Estimates for ideal, clean interfaces

formula	functional	remark	work of separation W_sep [J/m²]
Pm-3m TiRe(110) on Fm-3m Cu(111)	ML-estimated r2SCAN+rVV10	-	4.23
LaRh2 (110) on top of GaAs (100)	ML-estimated r2SCAN+rVV10	this method failed a lab check: work of separation	2.76
K2MgH4 (001) on top of AlO2H (100)	ML-estimated r2SCAN+rVV10	-	0.4
FeAl3Si2 (100) on top of MgCl2 (0001)	ML-estimated r2SCAN+rVV10	this method failed a lab check: work of separation	0.21
SrIn2P2 (10-10) on top of ZnTe (110)	ML-estimated r2SCAN+rVV10	-	0.61
PtCoO2 (01-12) on top of FeSe2 (101)	ML-estimated r2SCAN+rVV10	this method failed a lab check: work of separation	1.29
Os (0001)/Ti-terminated Ti2AlN (0001) stack	ML-estimated r2SCAN+rVV10	this method has passed no lab check, and failed one on pairs that react	5.99
SiTe2 (10-10) on top of ScB2 (10-11)	ML-estimated r2SCAN+rVV10	-	1.57
NiS (11-20) on top of Fe (100)	ML-estimated r2SCAN+rVV10	-	2.91
P63/m Nb3Se4(10-10) on R-3m KLaTe2(10-14)	ML-estimated r2SCAN+rVV10	this method failed a lab check: work of separation	0.96
CuAl2 (110) on top of Pt3Si (110)	ML-estimated r2SCAN+rVV10	-	3.64
SmRh (100) on top of MgV2O6 (10-1)	ML-estimated r2SCAN+rVV10	this method failed a lab check: work of separation	2.67
Fd-3m LuIr2(111) on R-3m NaRhO2(0001)	ML-estimated r2SCAN+rVV10	this method failed a lab check: work of separation	1.28
P-3m1 Sb2Te(0001) on Fm-3m Ir(111)	ML-estimated r2SCAN+rVV10	-	2.09
P4/mbm Ta3B2(111) on P63/mmc VP(10-10)	ML-estimated r2SCAN+rVV10	-	3.6
Ag (111) on top of TaN (10-11) [P-62m]	ML-estimated r2SCAN+rVV10	-	1.93